## Pr2CaPdO6 [P21/c]
ML-HSE results
remark: 4f levels left out
estimated bandgap: 3.5 eV

## CaY3Te3I2 [P3m1]
ML-r2SCAN+rVV10 results
ΔH_f: -1.6 eV atom⁻¹

## Ti2N on top of GaN (000-1)
ML-r²SCAN results
specific interfacial energy: 0.0 J m-2

## Ra3GaN3 [Cmce]
ML-r²SCAN results
ε_s: 34